Estimated by a model fitted to DFT

ML-estimated r²SCAN+rVV10 gives a ZrB2(10-11)/ZnCO3(10-14) stack (remark: this method failed a lab check: work of separation) a work of separation of 1.13 J m-2. ML-estimated r²SCAN+rVV10 gives a TmMg(110)/LaCrO3(001) stack (remark: this method failed a lab check: work of separation) a work of separation of 3.02 J m-2. ML-estimated r²SCAN+rVV10 gives a CoSi(100)/CsH(110) stack (remark: this method failed a lab check: work of separation) a work of separation of 1.02 J m-2. ML-estimated r²SCAN+rVV10 gives a Cr3Si(100)/ZnSe2(100) stack (remark: this method failed a lab check: work of separation) a work of separation of 3.33 J m-2. ML-estimated r²SCAN+rVV10 predicts that a Na(110)/YGe(111) stack has a work of separation of 0.81 J m-2. ML-estimated r²SCAN+rVV10 predicts that P4/mmm CuAu(001) on Fddd TiSi2(010) has a work of separation of 3.24 J m-2. ML-estimated r²SCAN+rVV10 predicts that a CsS(101)/RbLuO2(10-14) stack has a work of separation of 0.36 J m-2. ML-estimated r²SCAN+rVV10 predicts that P63/mmc Nb2AlC(0001) on Pm-3m YbIn(100) has a work of separation of 3.34 J m-2. ML-estimated r²SCAN+rVV10 predicts that a Ta2GaC(0001)/Hf2Ge(112) stack has a work of separation of 4.45 J m-2. ML-estimated r²SCAN+rVV10 gives a CsCuO(010)/CaMg2Bi2(10-11) stack a work of separation of 0.47 J m-2. ML-estimated r²SCAN+rVV10 predicts that a Nb4O5(100)/Mg2Sn(110) stack (remark: this method failed a lab check: work of separation) has a work of separation of 2.02 J m-2. ML-estimated r²SCAN+rVV10 predicts that a Ba2Bi2O5(100)/Cu2ZnSiS4(010) stack has a work of separation of 0.68 J m-2. ML-estimated r²SCAN+rVV10 gives Pbam Ru5Si3(010) on P4/mmm CuAu(110) a work of separation of 3.1 J m-2. ML-estimated r²SCAN+rVV10 gives a Sb(0001)/Ra(110) stack a work of separation of 0.8 J m-2. ML-estimated r²SCAN+rVV10 gives a ZrN(100)/LaBO3(101) stack (remark: this method failed a lab check: work of separation) a work of separation of 1.18 J m-2. ML-estimated r²SCAN+rVV10 gives an orthorhombic BiVO4(010)/K2Pt(110) stack a work of separation of 0.79 J m-2. ML-estimated r²SCAN+rVV10 gives a TaB(111)/Nb3Te4(10-10) stack a work of separation of 2.05 J m-2. ML-estimated r²SCAN+rVV10 predicts that a WC(10-10)/LaS(100) stack has a work of separation of 2.58 J m-2. ML-estimated r²SCAN+rVV10 predicts that R-3c AlF3(10-14) on Pn-3m Ag2O(110) has a work of separation of 0.76 J m-2. ML-estimated r²SCAN+rVV10 predicts that an YB2(10-11)/LiC(011) stack (remark: this method failed a lab check: work of separation) has a work of separation of 1.01 J m-2. ML-estimated r²SCAN+rVV10 predicts that a Ca(111)/NiSb(10-10) stack has a work of separation of 2.1 J m-2. ML-estimated r²SCAN+rVV10 gives a PbSe(100)/CuPN2(101) stack a work of separation of 1.5 J m-2. ML-estimated r²SCAN+rVV10 predicts that Pa-3 MgSe2(100) on P212121 BeO2H2(001) has a work of separation of 0.92 J m-2. ML-estimated r²SCAN+rVV10 predicts that a Si(111)/monoclinic Ga2O3(100) stack has a work of separation of 1.06 J m-2. ML-estimated r²SCAN+rVV10 gives a TiTc(100)/MgIn2S4(100) stack (remark: this method failed a lab check: work of separation) a work of separation of 2.55 J m-2. ML-estimated r²SCAN+rVV10 gives a SrHfO3(001)/ZnGa2O4(110) stack a work of separation of 2.74 J m-2. ML-estimated r²SCAN+rVV10 gives R-3m KYS2(0001) on C2/m AlNbO4(001) a work of separation of 0.29 J m-2. ML-estimated r²SCAN+rVV10 predicts that a TbZn(100)/LaRu2(100) stack has a work of separation of 3.47 J m-2. ML-estimated r²SCAN+rVV10 gives an YPt3(110)/hexagonal NbN(10-10) stack a work of separation of 2.83 J m-2. ML-estimated r²SCAN+rVV10 gives Al3Sc(111) on NbN(110) (rock salt structure) (remark: this method has passed no lab check, and failed one on pairs that react) a work of separation of 3.09 J m-2. ML-estimated r²SCAN+rVV10 predicts that an Y2BiO2(001)/ZrW2(110) stack has a work of separation of 3.1 J m-2. ML-estimated r²SCAN+rVV10 predicts that a FePd(101)/PdCoO2(01-15) stack has a work of separation of 2.91 J m-2.